Rough figures, taken from calculations and perturbed at random.

Here the migration energy barrier along the [0 0 1] direction for Sn migration by the interstitial mechanism in HfO2 (Pca21, polar orthorhombic, charge +4) (remark: r2SCAN's barrier changed by +0.41 eV from the smaller supercell to the larger, so it may not be converged in the cell's size) is given by approximate HSE06 as 2.65 eV.
Going by approximate r2SCAN, the (0 0 1) in-plane migration barrier for migration of the B$_{La}$–V$_{La}$ pair in hexagonal lanthana (q=-3) should be 1.26 eV.
Approximate r2SCAN 3D migration barrier for interstitial Ga (Ga$_{i}$) diffusion in corundum aluminum oxide (q=+3): 2.25 eV.
When interstitial Mo (Mo$_{i}$) diffusion in orthorhombic yttrium trifluoride (q=+2, unpaired electrons: 2) is treated with approximate r2SCAN, the migration energy barrier along the [0 1 0] direction is about 2.1 eV.
Evaluating the 3D migration barrier for interstitial Br (Br$_{i}$) diffusion in 3C-silicon carbide (q=+1) (remark: r2SCAN's barrier changed by -0.31 eV from the smaller supercell to the larger, so it may not be converged in the cell's size; In r2SCAN a form with the displaced host atom further from the guest, or the host further rearranged, lies up to 0.4 eV below the lowest compact form) with approximate HSE06 gives 1.7 eV.
Approximate HSE06 3D migration barrier for migration of the S$_{P}$–V$_{P}$ pair in zincblende gallium(III) phosphide (q=+2) (remark: The guest and the vacancy have formal charges of one sign, so they may repel, and be kept together only by the definition): 3.03 eV.
Next is Ca migration by the vacancy mechanism in GaN (P63mc, wurtzite, on Ga's site, paired with a vacancy of Ga, charge -4) (remark: The guest and the vacancy have formal charges of one sign, so they may repel, and be kept together only by the definition), where approximate HSE06 puts the (0 0 1) in-plane migration barrier at about 2.46 eV.
Q: What is the approximate r2SCAN 3D migration barrier for H migration by the interstitial mechanism in Ta (Im-3m, bcc)? A: 0.08 eV.
[approximate HSE06] The migration energy barrier along the [0 0 1] direction for Pd migration by the interstitial mechanism in GeO2 (P3121, α-quartz, charge +2) is about 0.87 eV.
At the approximate r2SCAN level, the 3D migration barrier for migration of the In$_{Zn}$–V$_{Zn}$ pair in zincblende zinc telluride (q=-1) is 1.4 eV.
